Output of a DFT surrogate for materials that may not exist

ML-HSE06+SOC run on Si₁₋ₓGeₓ (x = 0.5)/GaAs₁₋ₓSbₓ (x = 0.9375) heterojunction, coherently strained to (110)-oriented Ge (remark: this method failed a lab check) finished: hole barrier from the first layer into the second layer = -0.84 eV
ML-HSE06+SOC run on GaAs₁₋ₓPₓ (x = 0.125)/InₓGa₁₋ₓP (x = 0.6875) heterojunction, coherently strained to (001)-oriented Ge (remark: this method failed a lab check) finished: hole barrier from the first layer into the second layer = 0.37 eV
ML-HSE06+SOC run on InₓGa₁₋ₓAs (x = 0.8125)/InₓAl₁₋ₓAs (x = 0.9375) heterojunction, coherently strained to (001)-oriented In₀.₃₇₅Al₀.₆₂₅As (remark: this method failed a lab check) finished: hole barrier from the first layer into the second layer = -0.01 eV
ML-HSE06+SOC run on In0.9375Ga0.0625As0.9375Sb0.0625/InP on InP(001) (remark: this method failed a lab check) finished: hole barrier from the first layer into the second layer = 0.67 eV
ML-HSE06+SOC run on Si₁₋ₓSnₓ (x = 0.59375)/Si₁₋ₓGeₓ (x = 0.6875) heterojunction, coherently strained to (001)-oriented Si₀.₇₅Ge₀.₂₅ (remark: this method failed a lab check) finished: hole barrier from the first layer into the second layer = 0.43 eV
ML-HSE06+SOC run on In₀.₁₂₅Al₀.₈₇₅As₀.₆₂₅P₀.₃₇₅/InₓAl₁₋ₓAs (x = 0.6875) heterojunction, coherently strained to (001)-oriented In₀.₅Al₀.₅As (remark: this method failed a lab check) finished: hole barrier from the first layer into the second layer = -0.31 eV
ML-HSE06+SOC run on In₀.₈₇₅Ga₀.₁₂₅As₀.₁₂₅P₀.₈₇₅/CdS₀.₃₇₅Se₀.₃₇₅Te₀.₂₅ heterojunction, coherently strained to (001)-oriented In₀.₅₆₂₅Ga₀.₄₃₇₅P (remark: this method failed a lab check) finished: hole barrier from the first layer into the second layer = 0.05 eV
ML-HSE06+SOC run on In₀.₃₇₅Al₀.₁₈₇₅Ga₀.₄₃₇₅As/MgS₁₋ₓSeₓ (x = 0.1875) heterojunction, coherently strained to (110)-oriented InP (remark: this method failed a lab check) finished: hole barrier from the first layer into the second layer = 2.09 eV
ML-HSE06+SOC run on ZnSe₁₋ₓTeₓ (x = 0.3125)/gallium phosphide heterojunction, coherently strained to (001)-oriented ZnS₀.₈₁₂₅Te₀.₁₈₇₅ (remark: this method failed a lab check) finished: hole barrier from the first layer into the second layer = 0.20 eV
ML-HSE06+SOC run on GaP₁₋ₓSbₓ (x = 0.625)/ZnS₁₋ₓTeₓ (x = 0.3125) heterojunction, coherently strained to (001)-oriented GaAs (remark: this method failed a lab check) finished: hole barrier from the first layer into the second layer = 1.20 eV
ML-HSE06+SOC run on In₀.₃₁₂₅Ga₀.₆₈₇₅As₀.₇₅Sb₀.₂₅/In₀.₈₇₅Al₀.₁₂₅As₀.₃₇₅P₀.₆₂₅ heterojunction, coherently strained to (001)-oriented Cd₀.₃₇₅Mg₀.₆₂₅S (remark: this method failed a lab check) finished: hole barrier from the first layer into the second layer = 0.64 eV
ML-HSE06+SOC run on Al₀.₁₈₇₅Ga₀.₈₁₂₅As₀.₈₇₅P₀.₁₂₅/gallium arsenide heterojunction, coherently strained to (001)-oriented AlAs₀.₇₅P₀.₂₅ (remark: this method failed a lab check) finished: hole barrier from the first layer into the second layer = -0.18 eV
ML-HSE06+SOC run on InAs₁₋ₓSbₓ (x = 0.3125)/indium arsenide heterojunction, coherently strained to (001)-oriented Al₀.₉₃₇₅Ga₀.₀₆₂₅As (remark: this method failed a lab check) finished: hole barrier from the first layer into the second layer = 0.46 eV
ML-HSE06+SOC run on GaAs₁₋ₓSbₓ (x = 0.75)/AlAs₁₋ₓSbₓ (x = 0.5625) heterojunction, coherently strained to (001)-oriented InP (remark: this method failed a lab check) finished: hole barrier from the first layer into the second layer = 0.65 eV
ML-HSE06+SOC run on aluminum antimonide/In₀.₅Al₀.₅As₀.₈₇₅Sb₀.₁₂₅ heterojunction, coherently strained to (001)-oriented In₀.₀₆₂₅Ga₀.₉₃₇₅As (remark: this method failed a lab check) finished: hole barrier from the first layer into the second layer = 0.59 eV
ML-HSE06+SOC run on CdₓMg₁₋ₓS (x = 0.9375)/AlₓGa₁₋ₓAs (x = 0.8125) heterojunction, coherently strained to (001)-oriented InP (remark: this method failed a lab check) finished: hole barrier from the first layer into the second layer = -1.24 eV
ML-HSE06+SOC run on indium phosphide/InₓAl₁₋ₓAs (x = 0.75) heterojunction, coherently strained to (001)-oriented In₀.₇₅Ga₀.₂₅As (remark: this method failed a lab check) finished: hole barrier from the first layer into the second layer = -0.24 eV
ML-HSE06+SOC run on AlAs₁₋ₓPₓ (x = 0.125)/In₀.₄₃₇₅Al₀.₅₆₂₅As₀.₅P₀.₅ heterojunction, coherently strained to (001)-oriented InP (remark: this method failed a lab check) finished: hole barrier from the first layer into the second layer = 0.02 eV
ML-HSE06+SOC run on In0.0625Al0.9375As0.9375Sb0.0625/Zn0.6875Cd0.3125S on GaAs(001) (remark: this method failed a lab check) finished: hole barrier from the first layer into the second layer = 1.23 eV
ML-HSE06+SOC run on ZnSe₁₋ₓTeₓ (x = 0.8125)/AlAs₁₋ₓPₓ (x = 0.875) heterojunction, coherently strained to (001)-oriented GaAs (remark: this method failed a lab check) finished: hole barrier from the first layer into the second layer = 0.98 eV
ML-HSE06+SOC run on Si0.875Sn0.125/Si0.25Ge0.75 on Ge(110) (remark: this method failed a lab check) finished: hole barrier from the first layer into the second layer = -0.25 eV
ML-HSE06+SOC run on InₓGa₁₋ₓAs (x = 0.5)/InₓGa₁₋ₓSb (x = 0.0625) heterojunction, coherently strained to (001)-oriented In₀.₉₃₇₅Ga₀.₀₆₂₅P (remark: this method failed a lab check) finished: hole barrier from the first layer into the second layer = -0.90 eV
ML-HSE06+SOC run on GaAs0.875Sb0.125/In0.875Al0.125P on In0.25Al0.75As(001) (remark: this method failed a lab check) finished: hole barrier from the first layer into the second layer = 0.66 eV
ML-HSE06+SOC run on silicon/Si₁₋ₓGeₓ (x = 0.03125) heterojunction, coherently strained to (001)-oriented Si₀.₂₅Ge₀.₇₅ (remark: this method failed a lab check) finished: hole barrier from the first layer into the second layer = -0.02 eV
ML-HSE06+SOC run on HgₓZn₁₋ₓS (x = 0.25)/GaAs₁₋ₓSbₓ (x = 0.4375) heterojunction, coherently strained to (110)-oriented GaAs (remark: this method failed a lab check) finished: hole barrier from the first layer into the second layer = -1.76 eV
ML-HSE06+SOC run on indium arsenide/In₀.₁₂₅Al₀.₆₂₅Ga₀.₂₅Sb heterojunction, coherently strained to (001)-oriented GaSb (remark: this method failed a lab check) finished: hole barrier from the first layer into the second layer = -0.40 eV
ML-HSE06+SOC run on Zn0.375Cd0.625Se/Al0.625Ga0.375As0.5Sb0.5 on GaAs(001) (remark: this method failed a lab check) finished: hole barrier from the first layer into the second layer = -1.15 eV
ML-HSE06+SOC run on Al₀.₁₈₇₅Ga₀.₈₁₂₅P₀.₆₈₇₅Sb₀.₃₁₂₅/Hg₀.₄₃₇₅Zn₀.₅₆₂₅S₀.₄₃₇₅Se₀.₅₆₂₅ heterojunction, coherently strained to (001)-oriented GaAs (remark: this method failed a lab check) finished: hole barrier from the first layer into the second layer = 0.76 eV
ML-HSE06+SOC run on AlAs₁₋ₓPₓ (x = 0.0625)/Al₀.₅Ga₀.₅As₀.₈₇₅P₀.₁₂₅ heterojunction, coherently strained to (001)-oriented GaAs (remark: this method failed a lab check) finished: hole barrier from the first layer into the second layer = -0.28 eV
ML-HSE06+SOC run on Al0.25Ga0.75Sb/In0.5625Al0.4375As on Ge(110) (remark: this method failed a lab check) finished: hole barrier from the first layer into the second layer = 1.08 eV
ML-HSE06+SOC run on AlₓGa₁₋ₓAs (x = 0.75)/AlAs₁₋ₓPₓ (x = 0.375) heterojunction, coherently strained to (110)-oriented Si₀.₈₄₃₇₅Ge₀.₁₅₆₂₅ (remark: this method failed a lab check) finished: hole barrier from the first layer into the second layer = 0.40 eV
ML-HSE06+SOC run on InₓGa₁₋ₓP (x = 0.3125)/Al₀.₆₈₇₅Ga₀.₃₁₂₅As₀.₅₆₂₅P₀.₄₃₇₅ heterojunction, coherently strained to (110)-oriented GaAs (remark: this method failed a lab check) finished: hole barrier from the first layer into the second layer = 0.10 eV